# Neural-network predictions (not calculations)

- Br6 Cs2 Li1 Rh1 (P-3m1, no. 164): ML-r2SCAN+rVV10 estimated band gap 1.77 eV